# Output of a DFT surrogate (not first-principles results)

Formula  Symmetry  Case  Method  Lattice thermal conductivity in 100 nm grains [W/(m K)]
Na4Ga3Si3O12Cl  P-43n  at 300 K  ML-r2SCAN  2.3
Sc4SnS8  F-43m  at 300 K  ML-r2SCAN  3.1